{"formula": "Ca2NdNbO6", "sg": "P21/c", "xc": "ML-r²SCAN", "elastic constant (C33) [GPa]": 239}
{"formula": "Rb2NaCo(CN)6", "sg": "P21/c, monoclinic", "xc": "ML-r²SCAN", "elastic constant (C33) [GPa]": 35}
{"formula": "Fe4N3", "sg": "C2/c, monoclinic", "xc": "ML-r²SCAN", "elastic constant (C33) [GPa]": 273}
{"formula": "NaLiBe3O4", "sg": "C2/m", "xc": "ML-r²SCAN", "elastic constant (C33) [GPa]": 232}
{"formula": "BaMnMo2Pb2O9", "sg": "Cm, monoclinic", "xc": "ML-r²SCAN", "elastic constant (C33) [GPa]": 183}
{"formula": "Sc4Rh3Pd", "sg": "P4/mmm", "xc": "ML-r²SCAN", "elastic constant (C33) [GPa]": 193}
{"formula": "Ba3SrIrO6", "sg": "R-3c", "xc": "ML-r²SCAN", "elastic constant (C33) [GPa]": 201}
{"formula": "Cu2SeO5", "sg": "C2/m, monoclinic", "xc": "ML-r²SCAN", "elastic constant (C33) [GPa]": 118}
{"formula": "NdRhIn", "sg": "P-62m", "xc": "ML-r²SCAN", "elastic constant (C33) [GPa]": 124}
{"formula": "Zr2NbAl", "sg": "P4/mmm, tetragonal", "xc": "ML-r²SCAN", "elastic constant (C33) [GPa]": 147}
{"formula": "La4Yb2In2Pd", "sg": "C2/m, monoclinic", "xc": "ML-r²SCAN", "elastic constant (C33) [GPa]": 61}
{"formula": "Ba2ScNi3As4", "sg": "P-4m2, tetragonal", "xc": "ML-r²SCAN", "elastic constant (C33) [GPa]": 118}